Estimates for ideal, clean interfaces

orthorhombic CoGe2(111)/cubic SrPd2(100); ML-r²SCAN+rVV10; work of separation 2.48 J/m²
C2/m TaSb2(20-1) on Pnma Ni2Ge(100); ML-r²SCAN+rVV10; work of separation 2.03 J/m²
cubic ZrIr3(100)/cubic CeO2(111); ML-r²SCAN+rVV10 (remark: this method failed a lab check: work of separation); work of separation 2.25 J/m²
fcc Cu(100)/rhombohedral BaTiF6(01-12); ML-r²SCAN+rVV10 (remark: this method failed a lab check: work of separation); work of separation 0.47 J/m²
Cmcm SrSn(001) on I4/mmm Mn2Au(110); ML-r²SCAN+rVV10; work of separation 1.42 J/m²
orthorhombic Ba2ZnAs2(010)/half-Heusler NdPdBi(100); ML-r²SCAN+rVV10; work of separation 1.18 J/m²
cubic ZnAl2O4(100)/monoclinic Ba2ZnO3(001); ML-r²SCAN+rVV10; work of separation 2.41 J/m²
P4/mmm CuAu(001) on Fm-3m ThO2(111); ML-r²SCAN+rVV10 (remark: this method failed a lab check: work of separation); work of separation 1.3 J/m²
L12 ScRh3(110)/bcc Mo(110); ML-r²SCAN+rVV10; work of separation 5.01 J/m²
cubic Cu3Au(100)/cubic TiIr3(100); ML-r²SCAN+rVV10; work of separation 5.23 J/m²
hexagonal TaB2(10-11)/hexagonal YCu5(0001); ML-r²SCAN+rVV10; work of separation 3.29 J/m²
orthorhombic Ir3Si4(100)/tetragonal PrOCl(001); ML-r²SCAN+rVV10 (remark: this method failed a lab check: work of separation); work of separation 0.46 J/m²
hexagonal Co(10-11)/orthorhombic VB(010); ML-r²SCAN+rVV10; work of separation 5.55 J/m²
monoclinic Ga2Se3(010)/rhombohedral SrCN2(01-12); ML-r²SCAN+rVV10; work of separation 0.89 J/m²
hexagonal PbI2(0001)/hexagonal AlN(10-10); ML-r²SCAN+rVV10; work of separation 0.35 J/m²
fluorite-type NiSi2(111)/orthorhombic Cu2CdGeS4(010); ML-r²SCAN+rVV10 (remark: this method failed a lab check: work of separation); work of separation 1.09 J/m²
orthorhombic YSi(010)/fluorite-type PrH2(110); ML-r²SCAN+rVV10; work of separation 1.42 J/m²
C40 TaGe2(10-10)/tetragonal SrWO4(112); ML-r²SCAN+rVV10 (remark: this method failed a lab check: work of separation); work of separation 1.12 J/m²
SiO2(0001) (quartz structure)/Hf(0001) interface; ML-r²SCAN+rVV10 (remark: this method failed a lab check: a work of adhesion's change between two substrates); work of separation 0.36 J/m²
hexagonal BaNiO3(10-10)/SnSe(100) [Pnma]; ML-r²SCAN+rVV10; work of separation 0.37 J/m²
trigonal La2O3(0001)/rhombohedral RbHoS2(11-20); ML-r²SCAN+rVV10; work of separation 0.8 J/m²
Pm-3m RuAl(110) on P4/nmm NdOBr(001); ML-r²SCAN+rVV10 (remark: this method failed a lab check: work of separation); work of separation 0.4 J/m²
foordite SnNb2O6(100)/hexagonal AlN(11-20); ML-r²SCAN+rVV10; work of separation 1.23 J/m²
cubic MgAu(100)/α-Ga(111); ML-r²SCAN+rVV10; work of separation 1.81 J/m²
orthorhombic P2O5(100)/rhombohedral B(11-20); ML-r²SCAN+rVV10; work of separation 1.17 J/m²
hexagonal Be(10-11)/tetragonal NbTe4(111); ML-r²SCAN+rVV10; work of separation 1.22 J/m²
triclinic Nb2Se9(001)/rock-salt MgO(100); ML-r²SCAN+rVV10; work of separation 0.26 J/m²
Pm-3m SrHg(110) on Pm-3m ScPt(110); ML-r²SCAN+rVV10; work of separation 1.61 J/m²
tetragonal AgTaF6(001)/cubic KCl(100); ML-r²SCAN+rVV10; work of separation 0.54 J/m²
hexagonal GaS(0001)/CaFe2O4-type SrY2O4(100); ML-r²SCAN+rVV10; work of separation 0.38 J/m²
tetragonal CuAu(001)/bcc Na(110); ML-r²SCAN+rVV10; work of separation 1.56 J/m²
orthorhombic PbCl2(100)/tetragonal FeF2(001); ML-r²SCAN+rVV10; work of separation 0.66 J/m²